crystal	functional	unrelaxed work of adhesion [J/m²]
Cu (111) contact to single-layer MoSe2	ML-r2SCAN+rVV10	0.91
monolayer WSe2 on CoSi2(111)	ML-r2SCAN+rVV10	0.38